formula; space group; case; method; remark; result
MgCd₂ZnO₄(102); I4̄2m; -; ML-r2SCAN; -; E_vac − E_VBM 5.74 eV
Sn2NiTe; Immm; -; ML-r2SCAN; -; E_f -0.13 eV per atom
bismuth orthoborate; P1̄; -; ML-r2SCAN+U; -; CBM effective mass 1.08 mₑ
NaFe5O8; P-3c1; -; ML-r2SCAN+U; -; bulk modulus K 161 GPa
film of PbFCl-type NdSF(001) on monoclinic Y₂MoO₆(100); -; -; ML-r2SCAN+rVV10; this method failed a lab check; work of separation W_sep 0.96 J/m²
GaSb/MgS0.25Se0.75 on InP(001); -; -; ML-HSE06+SOC; this method failed a lab check; barrier height for holes going from GaSb to MgS₀.₂₅Se₀.₇₅ 2.54 eV
CuZnBeGaS₄; P222₁; substitutional phosphorus on the sulfur site; an ML model of the study of a defect (r2SCAN+rVV10, against HSE06's band edges); further charges may be stable; ΔHf of the defect at EF = E_VBM + Eg/2 in its most favorable growth limit 0.57 eV
Cs₂Nb₄O₁₁; Imma; oxygen vacancy, Δμ at the growth limit of lowest defect ΔHf; ML-r2SCAN with HSE06 band edges; further charges may be stable; defect formation energy E^f for a mid-gap Fermi level -1.46 eV
InGaTiO₅; Pnma; substitutional fluorine on the oxygen site, Δμ at the growth limit of lowest defect ΔHf; ML-r2SCAN with HSE06 band edges; further charges may be stable; defect formation energy E^f for a mid-gap Fermi level -0.86 eV
EuSi₂ on a c-BN(110) substrate; -; -; ML-r2SCAN; -; interface energy 2.99 J/m²
film of bct In(001) on hexagonal TiB₂(112̄0), coincidence cell 3; -; -; ML-r2SCAN+rVV10; this method failed a lab check; work of separation W_sep 2.41 J/m²
Be₃OTe₂; P3m1; -; ML-r2SCAN+rVV10; -; E_f -0.99 eV per atom